# Values estimated by a neural network

amorphous Sr49Si25Sc26 oxide by ML-r2SCAN (remark: a learned potential made the glass) → formation energy -3.30 eV/atom
amorphous Sb25Ga14Si8S53 by ML-r2SCAN+D3 (remark: a learned potential made the glass) → formation energy -0.42 eV/atom
amorphous Se$_{0.82}$Sb$_{0.18}$ by ML-r2SCAN+D3 (remark: a learned potential made the glass) → formation energy 0.00 eV/atom
amorphous Si$_{0.4}$Al$_{0.32}$Y$_{0.16}$La$_{0.12}$O$_{1.7}$ by ML-r2SCAN (remark: a learned potential made the glass) → formation energy -3.24 eV/atom
amorphous Si76Sc21Ti3 oxide by ML-r2SCAN (remark: a learned potential made the glass) → formation energy -3.06 eV/atom
amorphous As16Ga8Si12Te64 by ML-r2SCAN+D3 (remark: a learned potential made the glass) → formation energy 0.01 eV/atom
amorphous Si$_{0.61}$Hf$_{0.2}$Y$_{0.19}$O$_{1.9}$ by ML-r2SCAN (remark: a learned potential made the glass) → formation energy -3.14 eV/atom
amorphous Se$_{0.74}$Si$_{0.15}$Ge$_{0.11}$ by ML-r2SCAN+D3 (remark: a learned potential made the glass) → formation energy -0.23 eV/atom
amorphous Ca$_{0.47}$In$_{0.39}$La$_{0.14}$O$_{1.27}$ by ML-r2SCAN (remark: a learned potential made the glass) → formation energy -2.53 eV/atom
amorphous aluminum silicon titanium oxynitride (Al$_{0.56}$Si$_{0.39}$Ti$_{0.05}$O$_{1.008}$N$_{0.474}$) by ML-r2SCAN (remark: a learned potential made the glass) → formation energy -2.38 eV/atom
amorphous silicon strontium titanium oxynitride (Si$_{0.8}$Sr$_{0.11}$Ti$_{0.09}$O$_{1.194}$N$_{0.464}$) by ML-r2SCAN (remark: a learned potential made the glass) → formation energy -2.40 eV/atom
amorphous S$_{0.58}$As$_{0.29}$Si$_{0.13}$ by ML-r2SCAN+D3 (remark: a learned potential made the glass) → formation energy -0.29 eV/atom
amorphous As$_{0.4}$Sb$_{0.26}$Se$_{0.19}$Te$_{0.15}$ by ML-r2SCAN+D3 (remark: a learned potential made the glass) → formation energy 0.03 eV/atom
amorphous Y$_{0.49}$Si$_{0.26}$Al$_{0.18}$Ti$_{0.07}$O$_{1.67}$ by ML-r2SCAN (remark: a learned potential made the glass) → formation energy -3.43 eV/atom
amorphous La78Si22 oxide by ML-r2SCAN (remark: a learned potential made the glass) → formation energy -3.47 eV/atom
amorphous Si34Ga66 by ML-r2SCAN+D3 (remark: a learned potential made the glass) → formation energy -0.50 eV/atom